Estimates for ideal, clean interfaces

fcc Cu (110)/rhombohedral B₆As (101̄1) interface
functional: surrogate r2SCAN+rVV10
remark: this method failed a lab check: work of separation
work of separation: 2.5 J/m^2

hexagonal MoTe₂ (0001)/tetragonal BaZrN₂ (001) interface
functional: surrogate r2SCAN+rVV10
work of separation: 0.5 J/m^2

cubic YP (100)/B2 PrCd (111) interface
functional: surrogate r2SCAN+rVV10
work of separation: 1.2 J/m^2

hexagonal Nb₃Se₄ (101̄0)/tetragonal Nb₅Se₄ (100) interface
functional: surrogate r2SCAN+rVV10
work of separation: 1.5 J/m^2

fcc Cu (100)/cubic MgAl₂O₄ (100) interface
functional: surrogate r2SCAN+rVV10
remark: this method failed a lab check: work of separation
work of separation: 1.4 J/m^2

hexagonal Hf₅Ge₃ (0001)/cubic ScPt (111) interface
functional: surrogate r2SCAN+rVV10
work of separation: 4.1 J/m^2

TiO₂ (110) [P4₂/mnm]/cubic RbHgF₃ (110) interface
functional: surrogate r2SCAN+rVV10
work of separation: 1.3 J/m^2

hexagonal CrSb (0001)/cubic ZrRu (110) interface
functional: surrogate r2SCAN+rVV10
work of separation: 2.8 J/m^2

rock salt-type ZrN (001) covered by K (110)
functional: surrogate r2SCAN+rVV10
remark: this method has passed no lab check, and failed one on pairs that react
work of separation: 0.5 J/m^2

MgCu2-type ZrW₂ (100)/trigonal Sc₂C (0001) interface
functional: surrogate r2SCAN+rVV10
work of separation: 3 J/m^2

rhombohedral Ni₃Se₂ (011̄2)/tetragonal V₃B₂ (110) interface
functional: surrogate r2SCAN+rVV10
work of separation: 3.9 J/m^2

trigonal Te (101̄0)/rhombohedral RbDyS₂ (101̄4) interface
functional: surrogate r2SCAN+rVV10
work of separation: 0.4 J/m^2

β-Mn-type Mo₃Al₂C (100)/cubic SrSe (100) interface
functional: surrogate r2SCAN+rVV10
remark: this method failed a lab check: work of separation
work of separation: 1.1 J/m^2

Fm-3m K2Te(110) on R-3m KErS2(10-14)
functional: surrogate r2SCAN+rVV10
work of separation: 0.4 J/m^2

TaN (101̄0) [P6̄2m]/fcc Cu (111) interface
functional: surrogate r2SCAN+rVV10
work of separation: 3.3 J/m^2

hexagonal Ti (0001)/tetragonal CuInS₂ (101) interface
functional: surrogate r2SCAN+rVV10
remark: this method failed a lab check: work of separation
work of separation: 3.1 J/m^2

Pa-3 PdAs2(111) on P63/mmc Ta3AlC2(0001)
functional: surrogate r2SCAN+rVV10
work of separation: 3.5 J/m^2

hexagonal Ta₂AlC (0001)/trigonal Co₂AlSi₂ (112̄0) interface
functional: surrogate r2SCAN+rVV10
work of separation: 4.6 J/m^2

orthorhombic YGe₃ (001)/cubic Mo₃Si (111) interface
functional: surrogate r2SCAN+rVV10
work of separation: 3.5 J/m^2

orthorhombic PtSi (100)/cubic CdSe (110) interface
functional: surrogate r2SCAN+rVV10
remark: this method failed a lab check: work of separation
work of separation: 1.5 J/m^2

Fe2P-type Pd₂Si (101̄0)/ε-Cu₁₅Si₄ (100) interface
functional: surrogate r2SCAN+rVV10
work of separation: 2.9 J/m^2

In(101) on SiO2(111) (α-cristobalite structure)
functional: surrogate r2SCAN+rVV10
remark: this method failed a lab check: a work of adhesion's change between two substrates
work of separation: 0.5 J/m^2

rhombohedral Th₃N₄ (0001)/rhombohedral ZrCl₂ (0001) interface
functional: surrogate r2SCAN+rVV10
work of separation: 0.3 J/m^2

Re-terminated rhenium diboride-type ReB₂ (0001) covered by Ba (110)
functional: surrogate r2SCAN+rVV10
remark: this method has passed no lab check, and failed one on pairs that react
work of separation: 2.1 J/m^2

tetragonal Ta₂Si (101)/cubic LaS (100) interface
functional: surrogate r2SCAN+rVV10
work of separation: 2.2 J/m^2

413 MAX phase AlTi₄N₃ (0001)/cubic LaSn₃ (111) interface
functional: surrogate r2SCAN+rVV10
work of separation: 3.2 J/m^2

P-6m2 WN(0001) on Pm-3m SrMg(111)
functional: surrogate r2SCAN+rVV10
work of separation: 4 J/m^2

P63/mmc La(0001) on Fm-3m BaSe(100)
functional: surrogate r2SCAN+rVV10
remark: this method failed a lab check: work of separation
work of separation: 0.8 J/m^2

F-43m BeS(110) on P-421m AgYTe2(001)
functional: surrogate r2SCAN+rVV10
work of separation: 0.3 J/m^2

tetragonal Mo₅Si₃ (100)/trigonal Ti₆O (101̄0) interface
functional: surrogate r2SCAN+rVV10
work of separation: 5.2 J/m^2

rhombohedral Y₆WO₁₂ (011̄2)/orthorhombic ZnSiN₂ (100) interface
functional: surrogate r2SCAN+rVV10
work of separation: 1.9 J/m^2

trigonal Ag₂BaS₂ (101̄1)/trigonal SrMg₂Sb₂ (0001) interface
functional: surrogate r2SCAN+rVV10
work of separation: 0.8 J/m^2